Predictions of a model fitted to DFT for materials that may not exist (not first-principles results)

Task: estimate the ML-r²SCAN+rVV10 with HSE06 band edges result for the P6_3/mmc WS2(0001)/I4/mmm Ca4Sb2O(001) interface.
Answer: band offset VBM(film) − VBM(substrate) -1.1 eV

Task: estimate the ML-r2SCAN meta-GGA result for amorphous Al74Sb13Mg7Y6 oxide (remark: a learned potential made the glass).
Answer: estimated electronic band gap taking tail states into account 3.5 eV

Task: estimate the ML-r2SCAN meta-GGA result for a (151)-oriented surface of La2Hg5Sn3 intermetallic (Cmmm, no. 65).
Answer: surface energy γ 0.6 J/m2

Task: estimate the ML-r2SCAN meta-GGA result for amorphous Zr78Ge13Pb9 oxide (remark: a learned potential made the glass).
Answer: static dielectric constant ε0 21

Q: What does ML-r²SCAN+rVV10 give for the magnesium tantalum manganese oxide Mg5TaMnO9 (P-42m, no. 111)?
A: The mh* is 3.0 m_0.

Q: What does ML-r2SCAN meta-GGA give for the scandium aluminum tungsten oxide Sc2Al4WO12 (R-3, no. 148)?
A: The optical permittivity ε_opt is 4.2.

Q: What does ML-r²SCAN+rVV10 give for Fm-3m HoAs(100) on R3m GeTe(11-20) (remark: this method failed a lab check)?
A: The work of interfacial separation is 0.7 J/m2.

Task: estimate the ML-r²SCAN+U+rVV10 and HSE06 result for the cobalt bromide CoBr2 (P-3m1, no. 164).
Answer: optical permittivity ε_opt 4.0

Task: estimate the ML model of the study of adsorption in HSE06+D4 (starting from r²SCAN's structures) result for the ScMgSbTe (101) surface (P4/mmm, no. 123).
Answer: CO adsorption energy (HSE06+D4) -0.7 eV

Task: estimate the ML-HSE06 + spin-orbit coupling result for In0.375Al0.625N/Mg0.25Cd0.125Zn0.625O on AlN(0001) (remark: this method failed a lab check).
Answer: band offset CBM(second layer) − CBM(first layer) 0.1 eV

Task: estimate the ML-r²SCAN+rVV10 result for amorphous Al79Zn21 oxide (remark: a learned potential made the glass).
Answer: E-modulus 141 GPa

Q: What does an ML model of the study of a defect (r²SCAN, against HSE06's band edges, with one trapped carrier's self-interaction removed) give for a La_Ba center in barium gallium niobium oxide Ba2GaNbO6 (P-3m1, no. 164) (remark: further charges may be stable)?
A: The E_form (mid-gap Fermi level, growth conditions favoring the defect) is -0.8 eV.